Rough figures, taken from calculations and perturbed at random.

Approximate r²SCAN+rVV10 predicts the ideal work of separation (unrelaxed) for monolayer BiOI on Sc(0001) to be about 1.7 J/m^2.
With approximate r²SCAN+rVV10, the ideal work of separation (unrelaxed) for the Pt(110)/1L MoTe2 junction is 2.1 J/m^2.
The approximate r²SCAN+rVV10 number for the ideal work of separation (unrelaxed) of the As(0001)/1L SnSe junction is about 0.00 J/m^2.
We consider largely disordered Cd3Ir deposited on a-ZrO2, interfacial oxygen 4.5 nm⁻² (remark: a learned potential made the glass), for which the approximate r2SCAN work of separation W_sep without relaxation is about 2.94 J/m^2.
Here the ideal work of separation (unrelaxed) for the VSe2/1L WSi2N4 junction is given by approximate r²SCAN+rVV10 as about 0.09 J/m^2.
The work of separation W_sep without relaxation that approximate r2SCAN assigns to LaPt deposited on a-HfO2 (remark: a learned potential made the glass) is 2.7 J/m^2.
Going by approximate r2SCAN, the work of separation W_sep without relaxation for IrMn deposited on a-SiO2 (remark: a learned potential made the glass) should be about 0.96 J/m^2.
At the approximate r2SCAN level, the work of separation W_sep without relaxation for crystalline Mo3Ir deposited on a-HfO2, interfacial oxygen 2 nm⁻² (remark: a learned potential made the glass) is 3.04 J/m^2.
We consider monolayer MoSSe (Se side down) on Rh(111), for which the approximate r²SCAN+rVV10 ideal work of separation (unrelaxed) is about 1.49 J/m^2.
In approximate r2SCAN, the work of separation W_sep without relaxation associated with LuW on amorphous SiO2 (remark: a learned potential made the glass) is about 3.03 J/m^2.
In the case of crystalline W3TiC4 deposited on a-HfSiO4 (remark: a learned potential made the glass), the work of separation W_sep without relaxation from approximate r2SCAN is about 0.87 J/m^2.
Approximate r2SCAN | crystalline Ir3Cu deposited on a-HfO2 (remark: a learned potential made the glass) | work of separation W_sep without relaxation | 1.14 J/m^2
The ideal work of separation (unrelaxed) obtained with approximate r²SCAN+rVV10 for the TaC(100)/1L PdS2 junction is 1.31 J/m^2.
Approximate r²SCAN+rVV10 predicts the ideal work of separation (unrelaxed) for monolayer arsenene on Cd(10-10) to be about 0.58 J/m^2.
